Estimates, from a fitted model

# ML-estimated shear modulus [gigapascals]; ML-estimated total thermal conductivity [W/(m K)]; ML-estimated hardness H [GPa]
ZrMnW = 73 13 9.8
ScClO = 28.0 8 3.94
CeCo2SiC = 85 7.9 8.7
AlTeAs [P2<sub>1</sub>/c] = 21.9 3.5 2.06
MgGa<sub>8</sub>Fe<sub>4</sub> = 55 8 6.5
Ni<sub>3</sub>Si<sub>0.2</sub>C<sub>0.8</sub> = 70 16 6.8
Nd<sub>2</sub>SrGa<sub>2</sub>O<sub>7</sub> = 82 2.9 9.4
Rb<sub>2</sub>GeI<sub>6</sub> = 5.2 0.45 0.72
CuTl = 17.9 39 1.48
Cs<sub>0.75</sub>Rb<sub>0.25</sub>GdO<sub>2</sub> = 38.6 1.9 3.84
LiMoNiO<sub>4</sub>Cl = 26.4 2.9 3.78
RbLa(IrO<sub>3</sub>)<sub>2</sub> = 57 2.6 8.8
Sc<sub>3</sub>Si<sub>2</sub> = 70 4.1 8.5
Gd3SbS7 = 31.5 0.80 2.97
ZrP<sub>0.2338</sub>N<sub>0.7013</sub> = 121 21 12.4
K<sub>1.5</sub>Cs<sub>0.5</sub>Te = 5.6 1.3 0.342